Output of a DFT surrogate for possibly hypothetical materials (not calculations).

ML-r2SCAN+rVV10 with HSE06 band edges run on C2/c SrGa4O7(100) on P-3m1 Tm2O2S(01-11) (remark: 4f levels left out) finished: Ev(SrGa₄O₇) - Ev(Tm₂O₂S) = -1.33 eV
ML-r2SCAN+rVV10 with HSE06 band edges run on cubic SrN₂O₆(111)/orthorhombic Ag₂O₃(010) interface finished: Ev(SrN₂O₆) - Ev(Ag₂O₃) = -1.48 eV